Estimates, from a fitted model

For each compound: ML-estimated volume per atom V₀ [Å³]; ML-estimated Debye temperature θ_D [kelvin]; ML-estimated energy of formation [eV/atom]
Zr5CdCuH12C9, 10.10 432 -0.35
Sr2AlMgO5, 12.81 496 -3.2
orthorhombic Sr0.25Nd0.75Pd (Cmcm), 24.4 188 -0.76
NdZn3Ag3, 18.68 242 -0.26
orthorhombic SnFeBO4 (Pnma), 11.71 414 -2.0
Ba3Mo2Te3O12, 17.61 254 -2.2
SrZnGe, 24.7 294 -0.53
In2DyAu, 22.4 220 -0.60